monoclinic TiCd<sub>2</sub>GeF<sub>12</sub> [No. 4] by ML-DFT (r2SCAN) -> electronic contribution to the dielectric constant 2.42
orthorhombic Sc<sub>2</sub>Br<sub>3</sub>H<sub>3</sub> [No. 36] by ML-DFT (r2SCAN) -> electronic contribution to the dielectric constant 5.10
orthorhombic La<sub>3</sub>NbO<sub>4</sub>S<sub>3</sub> [No. 33] by ML-DFT (r2SCAN) -> high-frequency dielectric constant ε<sub>∞</sub> (r2SCAN) 5.71
monoclinic strontium copper tellurate [#14] by ML-HSE06, on the structure from r2SCAN+U -> electronic contribution to the dielectric constant 3.89
rhombohedral Mg<sub>2</sub>Sc<sub>2</sub>O<sub>5</sub> [No. 166] by ML-hybrid DFT (HSE06) -> electronic contribution to the dielectric constant 3.36
SrCaAl4S8 [Imm2] by ML-DFT (r2SCAN) -> electronic contribution to the dielectric constant 4.48
monoclinic SrCrO<sub>4</sub> [No. 14] by ML-r2SCANh -> electronic contribution to the dielectric constant 3.28
monoclinic CaUAlCdFeO<sub>8</sub> [No. 13] by ML-DFT (r2SCAN) -> electronic contribution to the dielectric constant 4.91
rhombohedral RbSbO<sub>3</sub> [No. 148] by ML-DFT (r2SCAN) -> high-frequency dielectric constant ε<sub>∞</sub> (r2SCAN) 3.04
Sn2Se3S [P-6m2] by ML-hybrid DFT (HSE06) -> electronic contribution to the dielectric constant 7.85
Cs3KAs2O5 [Cm] by ML-hybrid DFT (HSE06) -> electronic contribution to the dielectric constant 2.79
monoclinic CrSbF<sub>10</sub> [No. 14] by ML-hybrid DFT (HSE06) -> electronic contribution to the dielectric constant 2.27